These calculated values have been blurred a little, so none is exact.

Q: What is the approximate HSE06 hybrid DFT migration barrier (in all three dimensions) for Co diffusing interstitially in diamond-cubic carbon (net charge 0, unpaired electrons: 1)? A: 0.25 eV.
The migration barrier (in all three dimensions) that approximate r2SCAN meta-GGA assigns to Au migration by the interstitial mechanism in ZnS (F-43m, zinc-blende, charge +1) is about 0.64 eV.
Our approximate r2SCAN meta-GGA estimate of the migration barrier (in all three dimensions) for Fe diffusing interstitially in rock-salt magnesium oxide (doubly positive, unpaired electrons: 4) is about 0.2 eV.
For reference, the approximate r2SCAN meta-GGA migration barrier (along [1 -1 0]) for vacancy-assisted diffusion of substitutional Co on Ti sites in C54 titanium disilicide (remark: The search reached its limit of time before it had tried every likely hop, so a lower path is likelier than usual) is about 4.19 eV.
Approximate HSE06 hybrid DFT | vacancy-assisted diffusion of substitutional C on O sites in tetragonal STO (net charge 0) | migration barrier (in all three dimensions) | 1.95 eV
For a system consisting of Mn diffusing interstitially in wurtzite zinc oxide (doubly positive, unpaired electrons: 5), the approximate HSE06 hybrid DFT migration barrier (in all three dimensions) is about 0.37 eV.
The approximate r2SCAN meta-GGA result for the migration barrier (along [1 1 1]) of As migration by the interstitial mechanism in Y3Al5O12 (Ia-3d, garnet, charge +3) is about 0.50 eV.
